Output of a DFT surrogate for known or invented materials.

amorphous Sb64Hf22Zn14 oxide | ML-r2SCAN+rVV10 (remark: a learned potential made the glass) | formation energy per atom -1.99 eV per atom
Mg2ZnTe2Se (space group Imm2, No. 44) | ML-DFT-r2SCAN | electronic contribution to the dielectric constant from r2SCAN 5.49
Hf2PdAu6 (space group C2/m), (021) surface | ML-DFT-r2SCAN | work function Φ 4.73 eV
K3AsTe3 (space group R3m, No. 160) | ML-r2SCAN+rVV10 | r2SCAN-BTE orientationally averaged lattice thermal conductivity at room temperature in the isotopically pure limit 0.39 W/(m·K)
Mo(100)–1L-PtS2 interface | ML-r2SCAN+rVV10 with HSE06 band edges (remark: this method failed a lab check) | ΦBn 1.73 eV
YMnSnBiO6(11-1) surface (space group C2/c, No. 15), from the bulk band edges | ML-DFT-HSE06 | E_vac − E_VBM 5.04 eV
ZrSiTe–1L-SnO interface | ML-r2SCAN+rVV10 | work of separation without relaxation 0.39 J m⁻²
Pm-3m ScPd3(100) on R-3c InF3(10-14), fit 2 | ML-r2SCAN+rVV10 with HSE06 band edges (remark: this method failed a lab check) | ΦBn 0.56 eV
KNbO3/Y0.5Bi0.5ScO3 on a (001) SrTiO3 substrate | an ML model of a dielectric-dependent hybrid with spin–orbit coupling (remark: this method failed a lab check) | valence-band edge of KNbO3 above that of Y0.5Bi0.5ScO3 -1.04 eV
GdMnGaO5 (space group Pbam, No. 55) | ML-DFT-r2SCAN | K0 185 GPa
amorphous ZrLaW (atomic ratio Zr:La:W = 56:39:5) | ML-DFT-r2SCAN (remark: a learned potential made the glass; the modulus is about 15% above a fully relaxed glass's) | tensile modulus 39.6 GPa
Pt(110)–1L-PtTe2 interface | ML-r2SCAN+rVV10 with HSE06 band edges (remark: this method failed a lab check) | ΦBn 1.02 eV
In0.8125Al0.1875As0.1875P0.8125/InAs on a (110) InP substrate | ML-HSE06 with spin–orbit coupling (remark: this method failed a lab check) | conduction-band edge of InAs above that of In0.8125Al0.1875As0.1875P0.8125 -0.52 eV
CaDy3Al9Ga2C11 (space group P-1, No. 2), native Ca interstitial | ML-DFT-HSE06 (remark: further charges may be stable; 4f levels left out) | (+1/0) level relative to the valence band maximum 0.96 eV
P63/mmc SrIn2P2(0001) on Amm2 BaTiO3(100) | ML-r2SCAN+rVV10 with HSE06 band edges | valence-band edge of SrIn2P2 above that of BaTiO3 3.08 eV
crystalline IrZrN2 electrode on Al2O3 | ML-DFT-r2SCAN (remark: a learned potential made the glass; this method failed a lab check) | effective work function 4.49 eV
Pd7SnSb2As2 (space group I4/mmm, No. 139) | ML-DFT-r2SCAN | E_f -0.39 eV per atom
bilayer YPS3 | ML-r2SCAN+rVV10 (remark: this method failed a lab check) | work of adhesion (Wad) 0.225 J m⁻²
Sr3CaY2Al2Te10(010) surface (space group P21/c, No. 14), from the bulk band edges | ML-r2SCAN+rVV10 | E_vac − E_VBM 5.10 eV
Y6NiIr5 (space group Cmmm) | ML-DFT-r2SCAN | E_f -0.79 eV per atom
Sc0.8Zn0.2O1.4/Si | ML-r2SCAN with hybrid band edges (remark: a learned potential made the glass; this method failed a lab check) | conduction-edge offset (barrier for electrons) 1.40 eV
Sr18Sn3Bi10As2 (space group P-6m2, No. 187) | ML-r2SCAN+rVV10 | plasma energy 0.67 eV
KTa0.5Sb0.5O3/KNbO3 on a (001) SrZr0.5Ti0.5O3 substrate | an ML model of a dielectric-dependent hybrid with spin–orbit coupling (remark: this method failed a lab check) | conduction-band edge of KNbO3 above that of KTa0.5Sb0.5O3 -1.49 eV
Sc2Mg4C(01-12) surface (space group R-3m, No. 166) | ML-DFT-r2SCAN | work function Φ 3.36 eV